{"formula": "BaIrMnO6", "sg": "P-31c", "case": "at 300 K", "xc": "ML-r2SCAN+U", "κ_lat (grain size 100 nm) [W/m·K]": 4.10}
{"formula": "FeO3Rh", "sg": "P2_1/m", "case": "at 300 K", "xc": "ML-r2SCAN meta-GGA", "κ_lat (grain size 100 nm) [W/m·K]": 13.3}
{"formula": "TaAuGe", "sg": "F-43m", "case": "at 300 K", "xc": "ML-r2SCAN meta-GGA", "κ_lat (grain size 100 nm) [W/m·K]": 5.8}
{"formula": "BaSb2Sn", "sg": "I-42d", "case": "at 300 K", "xc": "ML-r2SCAN+rVV10", "κ_lat (grain size 100 nm) [W/m·K]": 0.46}
{"formula": "AcBO3", "sg": "Pnma", "case": "at 300 K", "xc": "ML-r2SCAN meta-GGA", "κ_lat (grain size 100 nm) [W/m·K]": 2.63}
{"formula": "Bi2GaO8V3", "sg": "R-3", "case": "at 300 K", "xc": "ML-r2SCAN+U", "κ_lat (grain size 100 nm) [W/m·K]": 4.21}
{"formula": "CeZn2TeAuF14", "sg": "Pna21", "case": "at 300 K", "xc": "ML-r2SCAN meta-GGA", "κ_lat (grain size 100 nm) [W/m·K]": 0.88}
{"formula": "Al4Ca4N9SbSr4Zn", "sg": "P-1", "case": "at 300 K", "xc": "ML-r2SCAN meta-GGA", "κ_lat (grain size 100 nm) [W/m·K]": 2.03}